Learned estimates of DFT results for possibly hypothetical materials (not calculations).

| compound | space group | system | functional | remark | result |
|---|---|---|---|---|---|
| Na₂SbAsSe₄ | P1 | - | ML-r²SCAN+rVV10 | - | formation enthalpy -0.65 eV per atom |
| ZnNi₂Ru | P4/mmm | - | ML-DFT (r2SCAN) | - | bulk modulus B0 210 GPa |
| Ca₂₆.₅Y₉.₈Nb₆.₄O₅₇.₃ glass | - | - | ML-r²SCAN+rVV10 | a learned potential made the glass | density (d) 3.85 g cm⁻³ |
| TaTiS3 | P21/m | - | ML-DFT (r2SCAN) | - | shear modulus G 55 GPa |
| Ir₆InLa₄Sr₈ | P4̄2c | - | ML-DFT (r2SCAN) | - | ħω_p 1.78 eV |
| ZnSe(110)/GaSb(100) | - | - | ML-r²SCAN+rVV10 with HSE06 band edges | - | Ev(ZnSe) - Ev(GaSb) -1.48 eV |
| BeO(101̄0) contacted by VP(101̄0) | - | - | ML-r²SCAN+rVV10 with HSE06 band edges | this method failed a lab check | n-type SBH 5.37 eV |
| junction between CaHfO₃ and AgTaO₃ on a (001) BaLiO₃ substrate | - | - | an ML model of a dielectric-dependent hybrid+SOC | this method failed a lab check | Ev(CaHfO₃) - Ev(AgTaO₃) -0.97 eV |
| ScAgSiSe₄ | I4̄ | at 300 K | ML-r²SCAN+rVV10 | - | κL (isotopically pure) 0.78 W/(m·K) |
| CrNd₃S₆ | Pnnm | - | ML-DFT (r2SCAN) | - | effective mass (holes) 0.83 m0 |
| Zn2OS | I-42d | Li on Zn's site | ML-hybrid DFT (HSE06) | further charges may be stable | E(-/0) - E_VBM 0.43 eV |
| junction between β-(InₓGa₁₋ₓ)₂O₃ (x = 0.125) and β-AlₓIn₁₋ₓGaO₃ (x = 0.5) on a (010) β-Al₀.₇₅In₀.₅Ga₀.₇₅O₃ substrate | - | - | an ML model of a dielectric-dependent hybrid+SOC | this method failed a lab check | Ec(β-Al₀.₅In₀.₅GaO₃) - Ec(β-In₀.₂₅Ga₁.₇₅O₃) 0.16 eV |
| A15 wolfram | - | Al at infinite dilution | ML-DFT (r2SCAN) | - | E_sol relative to the pure solute element 0.01 eV |
| Ti₃Sc₂Sr₃O₁₂ | C2/c | - | ML-r²SCAN0 | - | static dielectric constant κ 15.0 |
| junction between CdSe and In₀.₁₈₇₅Al₀.₈₁₂₅As₀.₃₇₅Sb₀.₆₂₅ on a (001) InP substrate | - | - | ML-HSE06+SOC | this method failed a lab check | Ec(In₀.₁₈₇₅Al₀.₈₁₂₅As₀.₃₇₅Sb₀.₆₂₅) - Ec(CdSe) 1.12 eV |
| non-crystalline boron aluminum silicon zirconium oxide (Al/(B+Al+Si+Zr) = 0.28, Si/(B+Al+Si+Zr) = 0.25, Zr/(B+Al+Si+Zr) = 0.14) | - | - | ML-r²SCAN with HSE06's shift | a learned potential made the glass; this method failed a lab check | estimated optical band gap (Tauc) 5.84 eV |
| PtFe₃P₈ | P2/m | - | ML-DFT (r2SCAN) | - | electrical resistivity at 300 K 39.1 μΩ-cm |
| VZrB₄ | P6/mmm | - | ML-DFT (r2SCAN) | - | ħω_p 5.38 eV |
| crystalline RuC on amorphous HfO2 | - | - | ML-DFT (r2SCAN) | a learned potential made the glass | work of separation with slabs frozen at the interface geometry 1.81 J/m^2 |
| non-crystalline lead tungsten titanium oxide (W/(Pb+W+Ti) = 0.27, Ti/(Pb+W+Ti) = 0.17) | - | - | ML-DFT (r2SCAN) | a learned potential made the glass | static dielectric constant 20.8 |
| MoY₂O₅ | P2/m | - | ML-DFT (r2SCAN) | without LO-TO splitting | top zone-centre optical mode 727 cm-1 |
| Pt(001)/scheelite-structured LiYF₄(112) interface | - | - | ML-r²SCAN+rVV10 with HSE06 band edges | - | n-type SBH 5.13 eV |
| Ta₃O₆N | Cc | - | ML-r²SCAN+rVV10 | - | shear modulus G 87 GPa |
| Si₃Ge(110) [diamond structure (100)] contacted by TmTl(100) | - | - | ML-r²SCAN+rVV10 with HSE06 band edges | this method failed a lab check; 4f levels left out | n-type SBH 0.34 eV |
| Nb₃Ca₂CsO₁₀ | P2₁/c | - | ML-DFT (r2SCAN) | without LO-TO splitting | top zone-centre optical mode 916 cm-1 |
| TeSe glass (atomic ratio Te:Se = 45:55) | - | - | ML-r²SCAN+rVV10 | a learned potential made the glass | Young's modulus E 16.0 GPa |
| Mn₅Sr₆O₁₅ | R32 | at 300 K | ML-r²SCAN+U+rVV10 | - | κL (isotopically pure) 1.93 W/(m·K) |
| Cu2GaBSe4 | I-4 | - | ML-hybrid DFT (HSE06) | - | estimated Eg 2.21 eV |
| Sn₂Sc₂O₇ | P4/mmm | - | ML-hybrid DFT (HSE06) | - | optical permittivity ε_opt 4.05 |
| Sn₂BaAs₂ | P4₂mc | P-on-As substitution, in the growth that favours it most | ML-r²SCAN+rVV10 with HSE06 band edges | further charges may be stable | defect formation energy E^f for a mid-gap Fermi level 0.05 eV |
| La₂₆.₄Si₁₁.₃O₆₂.₃ glass | - | - | ML-DFT (r2SCAN) | a learned potential made the glass | energy of formation (E_form) -3.47 eV per atom |
| Bi₄ZnMn₃Te₈S₂ | R3m | temperature: 300 | ML-r²SCAN+rVV10 | - | r2SCAN-BTE orientationally averaged lattice thermal conductivity at 300 K in the isotopically pure limit 0.99 W/(m·K) |